These calculated values have been blurred a little, so none is exact

Calculations on a vacancy of Hf next to interstitial H in Hf0.5Zr0.5O2 in hafnia's polar orthorhombic form, with Hf and Zr in alternate (001) planes with approximate HSE06 (remark: the host may rearrange around v_Hf–H_i(0); v_Hf(0) can rearrange into a lower defect; the host may rearrange around v_Hf(0); v_Hf can rearrange into a lower defect) yield a neutral-state association energy of 5.29 eV. Calculations on Mg occupying one Hf site immediately neighbouring one Mg atom in place of a host Hf atom in polar orthorhombic HfO2 with approximate HSE06 (remark: the host may rearrange around Mg_Hf–Mg_Hf(0); the host may rearrange around Mg_Hf(0)) yield a neutral-state association energy of 1.84 eV. Calculations on a vacancy left by a missing O atom and the O monovacancy side by side in hafnon, HfSiO4 with approximate HSE06 yield a stabilization energy of the pair in v_O(0) + v_O(+2) → v_O–v_O(+2) of 0.57 eV. With approximate HSE06, we obtain for C at a site normally held by Ga adjacent to Mg substituting for Ga in wurtzite GaN a binding energy of the neutral pair of 4.12 eV. With approximate HSE06, we obtain for substitutional zirconium on the silicon sublattice beside gallium at a silicon site in α-quartz SiO2 a binding energy, neutral complex from neutral partners of -0.03 eV. Calculations on a single Al atom replacing Ge adjacent to the H_i defect in argutite (GeO2) with approximate HSE06 yield a pair binding energy (Al_Ge(-1) + H_i(+1) → Al_Ge–H_i(0)) of 0.99 eV. With approximate HSE06, we obtain for the first-neighbour pair formed by a single B atom replacing N and Al on the B sublattice in h-BN (P63/mmc) a defect-pair binding energy for Al_B(0) + B_N(0) → Al_B–B_N(0) of 0.85 eV. With approximate HSE06, we obtain for a nearest-neighbor pair of Hf on the Ga site and a Be atom occupying a Ga site in β-Ga2O3 a fixed-charge binding energy for Be_Ga(-1) + Hf_Ga(+1) → Be_Ga–Hf_Ga(0) of 0.9 eV. Calculations on the Al_Si-Li_i complex in diamond cubic Si (Fd-3m) with approximate HSE06 yield a binding energy (positive if they attract) (between neutral defects) of 1.84 eV. With approximate HSE06, we obtain for Sc occupying one Zr site with Ge occupying one Zr site as its nearest neighbour in monoclinic ZrO2 a defect-pair binding energy for Ge_Zr(0) + Sc_Zr(-1) → Ge_Zr–Sc_Zr(-1) of 0.09 eV.